# ML estimates for real and hypothetical materials (not first-principles results)

When the (10-1) face of Rb3Ba2PaO6 [C2/m, monoclinic] is calculated with ML-r2SCAN, the ionization potential is 3.2 eV. We ran ML-r2SCAN on the (110) surface of Al2GeSe [I-42d] and found that its ionization potential is 5.2 eV. We ran ML-r2SCAN+rVV10 on the (001) face of CsSrI3 [Cmcm, orthorhombic] and found that its ionization potential is 6.2 eV. We ran ML-r2SCAN on the (012) face of Na8Pd4TeS7 [Pm, monoclinic] and found that its ionization potential is 4.1 eV. When the (01-15) face of Cu7HgTeI7 [R3m, rhombohedral] is calculated with ML-r2SCAN, the ionization potential is 4.9 eV. We ran ML-r2SCAN on the (31-1) face of Mg2TiO4 [C2/m, monoclinic] and found that its ionization potential is 6.2 eV. We ran ML-r2SCAN+rVV10 on the (041) face of ordered K0.75Na0.25Br [Cmmm, orthorhombic] and found that its ionization potential is 6.1 eV. We ran ML-r2SCAN on the (11-1) face of NaSrBiSe3 [C2/m, monoclinic] and found that its ionization potential is 5.0 eV. When the (11-1) face of NaSrCaGeN3 [C2/m, monoclinic] is calculated with ML-r2SCAN, the ionization potential is 2.7 eV. When the (100) surface of ZnAl2Se4 [I-4] is calculated with ML-r2SCAN, the ionization potential is 6.1 eV. When the (001) surface of KCuF4 [P21/c] is calculated with ML-r2SCAN+rVV10, the ionization potential is 8.2 eV. When the (0001) surface of Sb2SiS4 [R-3m] is calculated with ML-r2SCAN+rVV10, the ionization potential is 5.5 eV. When the (102) face of AcMg2NbN4 [Pbcm, orthorhombic] is calculated with ML-r2SCAN+rVV10, the ionization potential is 3.1 eV. We ran ML-r2SCAN on the (110) face of Rb2NaTaO4 [C2221, orthorhombic] and found that its ionization potential is 4.6 eV. We ran ML-r2SCAN+U on the (100) face of Mn3(LaO3)2 [P-421m, tetragonal] and found that its ionization potential is 4.0 eV. When the (001) surface of Ag2SiTe3 [P21/c] is calculated with ML-r2SCAN+rVV10, the ionization potential is 5.1 eV.